Surrogate-model predictions

ZnTe, +3 state of the In interstitial, zinc-blende; estimated HSE06; kinetic barrier to long-range diffusion 1.2 eV
GeO2 [P42/mnm], interstitial C [+2], rutile; ML-HSE06; hopping barrier for long-range diffusion 1.59 eV
monoclinic ZrO2, interstitial S atoms [0]; ML-predicted r2SCAN; activation energy for migration 1.75 eV
La2O3, Ta in interstitial configuration, q = +2, hexagonal; ML-estimated r2SCAN; diffusion barrier 1.78 eV
GaAs, Hf on interstitial sites with charge +4, zinc-blende; ML-predicted HSE06; migration barrier 2.37 eV
ZnS [F-43m], interstitial Li diffusion, zinc-blende, charge +1; ML-estimated r2SCAN; energy barrier for diffusion (excluding formation) 0.58 eV
MgO, interstitial Na atoms [+1], rock-salt; ML-predicted HSE06; migration barrier 1.15 eV
YOF [R-3m], N_int in charge state -1, rhombohedral; ML-estimated r2SCAN; migration barrier 1.4 eV
Sc2O3 [Ia-3], Co_i carrying total charge +1, bixbyite; estimated r2SCAN; activation energy for migration 1.34 eV
CoSi2 [Fm-3m], Ta_Si-V_Si pair, fluorite-type; ML-r2SCAN; migration energy 2.06 eV
WSe2, interstitial P [+1], bulk 2H; ML-r2SCAN; migration barrier 1 eV
SiC, Zr_C + V_C complex carrying total charge -2, 3C; estimated HSE06; activation energy for migration 5.19 eV